Estimates, from a fitted model

# ML-estimated transverse acoustic velocity [m/s]; ML-estimated thermal conductivity k [W/(m K)]; ML-estimated highest zone-centre phonon frequency [cm⁻¹]; ML-estimated Debye temperature [K]; ML-estimated hardness [GPa]
Ca3Lu2As3H9O15: 2600 1.64 2067 360 3.2
Ir-Ru compound Ir0.84Ru0.16: 3300 126 208 420 2.0
YbMg66: 3200 91 276 380 0.66
Y2I4O7: 2000 1.95 732 230 4.1
Ti2Ni2SbIn: 2900 6.1 272 380 6.1
Ti1.12Ir0.98Sb0.765P0.135: 2500 8.3 295 310 7.8
ZnTeRhO: 1900 12.6 517 210 3.5
AlInTe3: 1600 0.82 360 170 2.1